Approximate values: calculated results with some random noise added.

At the approximate HSE06 level, the E$_{b}$ (positive if bound) for E$_{F}$ at midgap for silicon substituting for zinc next to chlorine substituting for oxygen in zinc oxide (ZnO) is about -1.77 eV.
Question: For the Si$_{0.8125}$Ge$_{0.1875}$/Si$_{0.9375}$Ge$_{0.0625}$ heterojunction (substrate: Si(001)), what is the hole barrier from Si$_{0.8125}$Ge$_{0.1875}$ into Si$_{0.9375}$Ge$_{0.0625}$ in approximate HSE06 + SOC? Answer: about -0.04 eV.
In the approximate r2SCAN description of carbon substituted for germanium or silicon at the interface of Si$_{0.75}$Ge$_{0.25}$ grown on Si(110) (1.19×10¹⁴ cm⁻²) (remark: the alloy is an ordered stand-in), the E(impurity in Si$_{0.75}$Ge$_{0.25}$) − E(impurity in Si) is about -0.05 eV.
According to approximate dielectric-dependent hybrid + SOC, the electron barrier from β-Al$_{1.5}$Ga$_{0.5}$O$_{3}$ into β-Al$_{0.75}$Ga$_{1.25}$O$_{3}$ for β-Al1.5Ga0.5O3/β-Al0.75Ga1.25O3 on β-Al1.5Ga0.5O3(−201) equals about -0.7 eV.
With the approximate r2SCAN functional, the band offset shift (Ge − Si) for Ge on (110) Si with Sn substitution for either Ge or Si at the interface (0.8×10¹⁴ cm⁻²) works out to -0.01 eV.
Within the approximate r2SCAN+rVV10 approximation, the ideal work of separation (W$_{sep}$) for the bcc W(110)/ScPtSb(110) interface (remark: this method failed a lab check: work of separation) takes the value about 3.66 J m-2.
The approximate r2SCAN+rVV10 result for the ideal work of separation (W$_{sep}$) of the TiSi(001)/MnTe(11-20) interface (remark: this method failed a lab check: work of separation) is 1.13 J m-2.
With exchange and correlation described by approximate r2SCAN, the energy at the top of the highest solute-atom jump for $\mathrm{Vac_{Ge}}$-mediated $\mathrm{Bi_{Ge}}$ diffusion in germanium (Ge) (2- charge state, unpaired electrons: 1) (remark: At the lowest form or the saddle a carrier is only weakly bound, and spreads over much of the supercell; The program warned of excitonic_instability at the lowest form or on the highest hop, so an electronic state may not be the lowest) is about 0.04 eV.
Within approximate HSE06, the segregation energy from bulk Al$_{0.25}$Ga$_{0.75}$As for S incorporated on the As sublattice at the Al$_{0.25}$Ga$_{0.75}$As-on-GaAs(001) interface (1.56×10¹⁴ cm⁻²) comes to about -0.01 eV.
The entry for Re in Al at 550 K records the approximate r2SCAN lowest site segregation energy ΔE$_{seg}$ as about 0.03 eV.
The approximate r2SCAN number for the segregation energy from bulk Si$_{0.75}$Ge$_{0.25}$ of selenium occupying germanium or silicon sites at the interface of silicon grown on (001)-oriented Si$_{0.75}$Ge$_{0.25}$ (0.83×10¹⁴ cm⁻²) (remark: the alloy is an ordered stand-in) is 0.0 eV.
Modelling copper at an interstitial site next to carbon substituting for oxygen in monoclinic hafnium oxide (remark: the host may rearrange around C_O–Cu_i(-3); a level of C_O–Cu_i may be missing) with approximate r2SCAN, one finds that the metastable transition level ε(2-/3-) measured from the VBM is about 4.25 eV.
